Properties predicted by machine learning for possibly hypothetical materials (not calculations).

[ML-r²SCAN+rVV10 with HSE06 band edges] orthorhombic GaSr3Sb3 in Cmce, #64, lanthanum at the strontium position, in the growth that favours it most (remark: further charges may be stable): ΔE_f(q = 0) with the Fermi energy at the VBM = 0.59 eV
[ML-r2SCAN] Ag2Li6PtO6 in R-3: energy of formation including the spin-orbit interaction = -1.41 eV/atom
[ML-r2SCAN] V5Tc in Cmmm: imaginary part of the relative permittivity at 633 nm = 29.8
[ML-r²SCAN+U] monoclinic potassium pentafluoromanganate(III) in C2/c, #15: D_calc = 2.97 g/cm^3
[ML-r2SCAN] Sr7Pt2Au2 in Imm2: ρλ product along the best axis = 32.5 ×10⁻¹⁶ Ω m²
[ML-PBEsol+U] trigonal CrCaSeO6 in P-31c, #163: IR intensity summed over all modes = 7709 km/mol
[ML-r²SCAN+rVV10] monoclinic YbIn5Se in P2_1/m, #11: net spin moment = 0.000 μ_B/atom
[ML-r2SCAN] Fe6BAs2 in P-62m: interband ε_2 at 0.75 eV = 43.5
[ML-r2SCAN] orthorhombic VNa2C4O9 in Pnma, #62: elastic stiffness constant C13 = 24 GPa
[ML-r2SCAN] cubic SnRa2SbO6 in Fm-3m, #225: reflectance at a wavelength of 550 nm = 5.0 %
[ML-r2SCAN] triclinic MgPtB2O6 in P-1, #2: effective mass of the hole polaron = 4.8 m0
[ML-r2SCAN] tetragonal RhPd4Co in P4/mmm, #123: volume per atom = 14.2 Å^3/atom